# Estimates from a network trained on simulations for possibly hypothetical materials (not calculations)

| crystal | space group | system | functional | remark | result |
|---|---|---|---|---|---|
| PdS<sub>2</sub> monolayer on a HfN(100) electrode | - | - | ML-r2SCAN+rVV10 with HSE06 band edges | this method failed a lab check | Schottky barrier Φ<sub>n</sub> 1.0 eV |
| rhombohedral Ba2 Cu1 Si1 | R3m | - | ML-r2SCAN, quasi-harmonic to first order | - | α<sub>V</sub>/3 at 300 K (r2SCAN) 17 ppm/K |
| amorphous Hf54Y46 oxynitride with 6% N | - | - | ML-r2SCAN+rVV10 | a learned potential made the glass | ΔE<sub>f</sub> -3.7 eV per atom |
| MoSSe monolayer (Se side down) on a RhTe<sub>2</sub> electrode | - | - | ML-r2SCAN+rVV10 with HSE06 band edges | this method failed a lab check | Schottky barrier Φ<sub>n</sub> 1.2 eV |
| a-S<sub>0.63</sub>Ga<sub>0.19</sub>Ge<sub>0.18</sub> | - | - | ML-r2SCAN+D3 | a learned potential made the glass | predicted band gap excluding tail states 2.3 eV |
| monoclinic Rb1 S3 Ta1 | P2<sub>1</sub>/m | neutral S vacancy defect, S-rich | ML-r²SCAN | - | formation enthalpy 2.2 eV |
| amorphous Te0.8Ta0.2O1.28N0.55 on 4H-SiC | - | - | ML-r2SCAN with hybrid band edges | a learned potential made the glass; this method failed a lab check | conduction band offset E<sub>c</sub>(Te<sub>0.8</sub>Ta<sub>0.2</sub>O<sub>1.28</sub>N<sub>0.55</sub>) − E<sub>c</sub>(4H-SiC) -0.1 eV |
| Li5Si2Ag5Ge3 | P4/mmm | (102) surface | ML-r²SCAN | - | electron work function 3.8 eV |
| monoclinic C<sub>6</sub>H<sub>14</sub>AgClN<sub>2</sub>O<sub>4</sub> | P2<sub>1</sub>/m | - | ML-r2SCAN+rVV10 | - | hole effective mass m<sub>p</sub>* 5 mₑ |
| a-CH (atomic ratio C:H = 83:17, density 2.665 g/cm³) | - | - | ML-r2SCAN+rVV10 | a learned potential made the glass | elastic modulus 475 GPa |
| orthorhombic Al2 Ge1 N3 Si4 | Cmcm | - | ML-r²SCAN | - | G 79 GPa |
| monoclinic Hf1 S3 Tl2 | C2/c | (22-1) slab, from the bulk band edges | ML-r2SCAN+rVV10 | - | ionization energy 5.0 eV |
| tetragonal O6 Pd1 Sr2 Ti1 | I4/m | - | ML-r²SCAN | - | static k value 46 |
| tetragonal Cu1 O1 Sc1 Te1 | P4/nmm | - | ML-GW (G₀W₀@r2SCAN) | - | predicted E<sub>gap</sub> 1.5 eV |
| perovskite NdTiO<sub>3</sub> | - | - | ML-r²SCAN | - | heat of formation -3.5 eV per atom |
| tetragonal Al1 Fe4 Pd1 | P4/mmm | - | ML-r²SCAN | - | bulk modulus 163 GPa |
| In<sub>0.25</sub>Ga<sub>0.75</sub>As<sub>0.625</sub>Sb<sub>0.375</sub>/In<sub>0.375</sub>Al<sub>0.5</sub>Ga<sub>0.125</sub>As interface, pseudomorphic on GaAs(001) | - | - | ML-HSE06 + SOC | this method failed a lab check | conduction band offset E<sub>c</sub>(In<sub>0.375</sub>Al<sub>0.5</sub>Ga<sub>0.125</sub>As) − E<sub>c</sub>(In<sub>0.25</sub>Ga<sub>0.75</sub>As<sub>0.625</sub>Sb<sub>0.375</sub>) 0.2 eV |
| rhombohedral Pt3 Re1 | R-3m | - | ML-r2SCAN+D4 | - | bulk modulus 304 GPa |
| tetragonal Ru4 Si1 Ti3 | P4/mmm | - | ML-r²SCAN | - | plasma energy ħω_p (r2SCAN) 2.2 eV |
| monoclinic B4 Ca5 Ga1 Nb1 O15 | P2<sub>1</sub>/c | - | ML-HSE06 | - | optical permittivity ε<sub>opt</sub> 3.2 |
| Mn2Cu4Ni2Sn3Pt5 | Cm | - | ML-r²SCAN | - | bare plasma frequency ω<sub>pl</sub> 4.3 eV |
| FrHfHgF9 | Amm2 | - | ML-r²SCAN | - | hole effective mass m<sub>p</sub>* 7 mₑ |
| orthorhombic Li5 Na1 S3 | C222<sub>1</sub> | - | ML-r2SCAN and r2SCAN+rVV10 | - | optical permittivity ε<sub>opt</sub> 3.7 |
| orthorhombic Eu1 In2 Zn1 | Ima2 | - | ML-r²SCAN | - | predicted E<sub>gap</sub> 0.0 eV |
| orthorhombic Mg2 Ni1 O3 | Immm | (101) slab, from the bulk band edges | ML-HSE06 | - | ionization energy 5.6 eV |
| Ca6Ag2TeSe3O12 | Pmn21 | - | ML-r2SCAN and r2SCAN+rVV10 | - | optical permittivity ε<sub>opt</sub> 3.9 |
| SiO<sub>2</sub> covered by Al<sub>3</sub>Sr | - | - | ML-r²SCAN | a learned potential made the glass; this method failed a lab check | effective work function (EWF) 3.0 eV |
| hexagonal Cl1 F6 H1 Tc2 | P6<sub>3</sub>/m | (10-10) slab | ML-r²SCAN | - | ionization energy 6.9 eV |
| C15H11Cl2FOSe | P-1 | - | ML-r2SCAN+rVV10 | - | electron effective mass 5 mₑ |
| Si<sub>2</sub>Y<sub>2</sub>O<sub>7</sub>–WSe<sub>2</sub> monolayer interface | - | - | ML-r2SCAN with hybrid band edges | a learned potential made the glass; this method failed a lab check | conduction band offset E<sub>c</sub>(Si<sub>2</sub>Y<sub>2</sub>O<sub>7</sub>) − E<sub>c</sub>(WSe<sub>2</sub>) 2.2 eV |
| monoclinic La1 O7 Ti3 | P2<sub>1</sub>/m | - | ML-r2SCAN+U+rVV10 | - | predicted E<sub>gap</sub> 0.6 eV |
| Pm-3m CoGa(110) on Pnma SrSnO3(010) | - | - | ML-r2SCAN+rVV10 with HSE06 band edges | this method failed a lab check | Schottky barrier Φ<sub>n</sub> 0.9 eV |